These calculated values have been blurred a little, so none is exact.

Checked the approximate DFT-r2SCAN interface segregation energy with respect to a bulk-like site in Al0.25Ga0.75As for substitutional Se on the As site at the Al0.25Ga0.75As/GaAs(001) interface (0.78×10¹⁴/cm²) and got about -0.06 eV.
In approximate DFT-r2SCAN, the interface segregation energy with respect to a bulk-like site in AlAs associated with Si in place of Al or Ga at the interface of AlAs on GaAs(001) (1.56×10¹⁴ per cm²) is about -0.04 eV.
For the relative energy E_rel at the gallium site in the 1st atomic plane of In0.5Ga0.5P (main interface site taken as zero) of interfacial Si occupying Ga or In lattice sites in the In0.5Ga0.5P/GaAs(001) heterostructure (1.56×10¹⁴/cm²), approximate DFT-r2SCAN yields about 0.1 eV.
The approximate DFT-HSE06 number for the binding energy (energy cost of separating the pair) for neutral defects of a gallium-on-antimony antisite defect neighboring a substitutional tellurium impurity at the antimony site (Ga_{Sb}–Te_{Sb}) in gallium antimonide (GaSb) (remark: Ga_Sb(0) may not be converged) is about 0.9 eV.
Using approximate r²SCAN+rVV10, we find that the work of separation per unit area for cubic YZn(110) covered by ε-Cu15Si4(110) is 3.43 J m-2.
When monolayer MoSSe (Se side down) on Ti(10-11) (remark: the sheet didn't stay whole) is treated with approximate r²SCAN+rVV10, the work of separation without relaxation is about 2.30 J m-2.
Method: approximate DFT-r2SCAN; property: dopant segregation energy (interface minus Si bulk); structure: the Ge/Si(110) heterojunction with C on an interfacial Ge or Si site (0.8×10¹⁴/cm²); value: -0.09 eV.
For a substitutional boron impurity at the silicon site neighboring a substitutional carbon impurity at the nitrogen site (B_{Si}–C_{N}) in sinoite (disilicon dinitride oxide) (remark: B_Si–C_N can rearrange into a lower defect), the approximate DFT-HSE06 double acceptor level (-1/-2) above E_v is about 4.16 eV.
Method: approximate r²SCAN with HSE06 band edges; property: hole Schottky barrier; structure: the LaPd5/c-BN(001) interface (remark: this method failed its lab check); value: about 2.1 eV.
With approximate DFT-r2SCAN, the highest saddle-point energy for solute jumps for the ruthenium–vacancy pair moving on the rhodium sublattice in rhodium (Rh) is 2.54 eV.
For In migration by the vacancy mechanism in Ru (P63/mmc, hcp, on Ru's site, paired with a vacancy of Ru), the energy of vacancy formation expected from approximate DFT-r2SCAN is 2.6 eV.
When S migration by the vacancy mechanism in Y2O3 (Ia-3, bixbyite, on O's site, paired with a vacancy of O, charge +2) is treated with approximate DFT-HSE06, the migration barrier for 3D diffusion is 3.12 eV.
The approximate HSE06 with spin–orbit coupling result for the energy change on segregation from the bulk of P for Si in plane 4 (site 1, with 2 Ge and 2 Si as neighbours) at a contact of amorphous Ti0.50(Si,Ge)0.50 on Si0.5Ge0.5, wide sample 4 is about -0.6 eV.
Approximate r²SCAN+rVV10 with HSE06 band edges | 1L-BN/1L-Bi2Te3 (remark: this method failed a lab check: barrier for holes) | hole barrier from Bi2Te3 into BN | 0.8 eV
The approximate r²SCAN+rVV10 work of separation per unit area for cubic MgAg(110) covered by hexagonal NbAu2(10-11) is about 2.9 J m-2.
The site-energy difference ΔE (Al0.25Ga0.75N interior − GaN interior) that approximate DFT-HSE06 assigns to substitutional O on the N site at the Al0.25Ga0.75N/GaN(0001) interface (2.85×10¹⁴/cm²) is 0.07 eV.
Based on approximate HSE06 (VASP, unrelaxed, k points: 2, spin: True), the ΔΦ_Bn for the P-on-Si defect in atomic layer 2 (site 1, next to 4 Si atoms) of the Si/amorphous Co0.50Si0.50 junction, sample 2 is estimated at about -0.55 eV.
